These calculated values have been blurred a little, so none is exact

The N_O-V_O pair in monoclinic HfO2 was studied in approximate HSE06, where its binding energy of the complex formed via N_O(+1) + v_O(+2) → N_O–v_O(+3) equals 0.2 eV.